Estimates from a network trained on simulations for known or invented materials (not first-principles results)

Crystal	Space group	System	Functional	Remark	Result
hafnium zirconium aluminum oxynitride glass (Zr/(Hf+Zr+Al) = 0.34, Al/(Hf+Zr+Al) = 0.16, N/(N+O) = 0.12)	-	-	ML-r2SCAN meta-GGA	a learned potential made the glass	static relative permittivity 21
ordered MgTe0.5S0.5	P3m1, No. 156	-	ML-r2SCAN and r2SCAN+rVV10	-	static relative permittivity 7
Sr8Bi5I	I-4	(211) surface	ML-r2SCAN meta-GGA	-	VBM depth below vacuum 3.4 eV
Sr3Sc2TeO9	P-3m1	(01-12) surface, from the bulk band edges	ML-HSE06 hybrid DFT	-	VBM depth below vacuum 6.5 eV
Sb0.56Te0.29Se0.15 glass	-	-	ML-r2SCAN+rVV10	a learned potential made the glass	formation energy 0.0 eV per atom
LiEuYSe3 (20-1) surface	C2/m, No. 12	-	ML-RPBE	-	hydrogen adsorption energy calculated with the RPBE functional 0.6 eV
PrAsO3 (121) surface	Pnma, No. 62	-	ML-r2SCAN+U	4f levels left out	VBM depth below vacuum 5.6 eV
Imm2 Cu2GeTe3(010) on Cmcm InI(010)	-	-	ML-r2SCAN+rVV10	this method failed a lab check	work of separation W_sep 0.3 J/m²
ordered Sn0.7Ge0.3	P-1, No. 2	-	ML-r2SCAN, quasi-harmonic to first order	-	mean linear thermal expansion coefficient at 300 K from r2SCAN 8 ppm/°C
Cd2In3BiB4O14	P1	at 300 K	ML-r2SCAN meta-GGA	-	isotope-pure lattice thermal conductivity (LTC) 2.8 W/(m·K)
a-SiO2/a-HfO2 (oxide layer: 75% Tb + 25% Ca)	-	-	ML-r2SCAN meta-GGA	a learned potential made the glass; this method failed a lab check; the HfO2 is largely crystalline	change in threshold voltage -0.56 V
In0.8125Ga0.1875As0.625P0.375/GaSb (substrate: InP(110))	-	-	ML-HSE06 + SOC	this method failed a lab check	band offset CBM(GaSb) − CBM(In0.8125Ga0.1875As0.625P0.375) 0.6 eV